Machine-learning estimates, not calculations

compound; method; work of separation [J/m²]
tetragonal Zr2Si(211)/hexagonal Sm(0001) interface; ML-r2SCAN+rVV10; 2.6
TiSi2(010) [Cmcm]/rhombohedral PdCoO2(01-15) interface; ML-r2SCAN+rVV10; 4.2